Output of a DFT surrogate for known or invented materials (not first-principles results):

tetragonal Pd9Pt2Ru9Zr4 (P4/mmm) by ML-r2SCAN => density of states at the Fermi level 0.7 per eV per atom
orthorhombic Ag8Co15Cu5RhRu3 (Cmcm) by ML-r2SCAN => density of states at the Fermi level 0.55 per eV per atom
tetragonal Al2NbPt9 (P4/mmm) by ML-r2SCAN => density of states at the Fermi level 0.39 per eV per atom
tetragonal Co5Nb12SbSc6V14 (P4/mmm) by ML-r2SCAN => density of states at the Fermi level 0.9 per eV per atom